Surrogate-model predictions

1. fluorite-type NiSi2(110)/rhombohedral AgScO2(11-20) interface: ML-predicted r2SCAN+rVV10 (remark: this method failed a lab check: work of separation) W_sep 1.15 J m⁻²